| Compound | Symmetry | Method | Predicted bandgap energy [eV] |
|---|---|---|---|
| Ba<sub>3</sub>Ir<sub>2</sub>O<sub>7</sub> | I4/mmm | ML-r²SCAN | 0.00 |
| MoPdSn | Cmcm | ML-r²SCAN | 0.00 |
| ZrCuAu<sub>2</sub> | Pmmn | ML-r²SCAN | 0.00 |
| CaAlSi<sub>2</sub> | P-3m1 | ML-r²SCAN | 0.00 |